These calculated values have been blurred a little, so none is exact

Within approximate HSE06, a complex of substitutional beryllium on the gallium site and substitutional boron on the gallium site in gallium nitride is found to have an E$_{b}$ (positive means attraction) for B$_{\mathrm{Ga}}^{×}$ + Be$_{\mathrm{Ga}}^{×}$ → (B$_{\mathrm{Ga}}$-Be$_{\mathrm{Ga}}$)$^{×}$ of 0.63 eV.
Within approximate HSE06, a complex of substitutional tellurium on the arsenic site and substitutional magnesium on the gallium site in gallium arsenide is found to have an E$_{b}$ (positive means attraction) for p-type limit, E$_{F}$ = E$_{v}$ of -0.26 eV.
A complex of a hydrogen interstitial and a substitutional tin impurity in cubic diamond (carbon) was studied in approximate HSE06, where its (0/−) CTL above the VBM equals 4.17 eV.
Within approximate HSE06, a complex of the oxygen vacancy and the hafnium vacancy in baddeleyite-type hafnium oxide (remark: v_Hf–v_O(-4) may not be converged; v_Hf–v_O(-5) may not be converged; at or just beyond a band edge in HSE06) is found to have a (4−/5−) CTL above the VBM of 5.46 eV.